Surrogate-model predictions (not first-principles results):

[ML-r2SCAN with HSE06 band edges] F8 Ir1 Na2 Pd1 [P1̄], antisite iridium on the fluorine sublattice, at the defect's most favorable μ limit (remark: further charges may be stable): formation energy with Fermi level in mid gap = 3.98 eV